Surrogate-model predictions for real and hypothetical materials (not simulated directly).

Within ML-r²SCAN+U, V2O3F in Amm2 is found to have an electron density-of-states effective mass of 3.4 m0. MgGeS3 in Pnma was studied in ML-r²SCAN+rVV10, where its electron density-of-states effective mass equals 1.39 m0. W3PdRb2O12 in C2 was studied in ML-r2SCAN meta-GGA, where its electron density-of-states effective mass equals 4.1 m0. C10Cl8F6O7 in P-1 was studied in ML-r²SCAN+rVV10, where its electron density-of-states effective mass equals 9.3 m0. AlNiBa2N3 in P21/c was studied in ML-r²SCAN+rVV10, where its electron density-of-states effective mass equals 4.4 m0. Within ML-r²SCAN+rVV10, GaLiCs2I6 in Cm is found to have an electron density-of-states effective mass of 0.86 m0. H3O4P in Pna21 was studied in ML-r²SCAN+rVV10, where its electron density-of-states effective mass equals 0.54 m0. RbCuMnCl5 in I-42m was studied in ML-r²SCAN+U+rVV10, where its electron density-of-states effective mass equals 4.0 m0. Within ML-r2SCAN meta-GGA, In2Lu4O9 in P-3c1 is found to have an electron density-of-states effective mass of 0.40 m0. Within ML-r²SCAN+U, Mn2VSbO6 in Pnma is found to have an electron density-of-states effective mass of 6.4 m0. Within ML-r²SCAN+rVV10, AgAcTeS in R-3m is found to have an electron density-of-states effective mass of 0.60 m0. C5H14YNO4 in P21 was studied in ML-r²SCAN+rVV10, where its electron density-of-states effective mass equals 4.5 m0.